Learned estimates of DFT results for known or invented materials (not calculations):

[ML-DFT-r2SCAN] Al dissolved in Pt at 450 K: grain boundary segregation free energy = -0.04 eV